Machine-learning estimates, not calculations

estimated HSE06 gives a complex of a La_Al substitution and Li on the Al site in α-Al2O3 (space group R-3c) a stabilization energy of the pair in La_Al(0) + Li_Al(+1) → La_Al–Li_Al(+1) of 1.62 eV. ML-estimated HSE06 gives interstitial Li next to interstitial Li in hexagonal La2O3 a binding energy of the complex formed via Li_i(0) + Li_i(0) → Li_i–Li_i(0) of 0.35 eV. ML-predicted HSE06 predicts that Li on the Si sublattice as a nearest neighbour of substitutional Cl on the C site in 4H-SiC has a binding energy (positive if they attract) (Cl_C(+2) + Li_Si(-3) → Cl_C–Li_Si(-1)) of 4.42 eV. ML-estimated HSE06 gives La on Ce's site next to Si on Ce's site in cubic CeO2 a defect-pair binding energy for La_Ce(-1) + Si_Ce(0) → La_Ce–Si_Ce(-1) of 0.37 eV.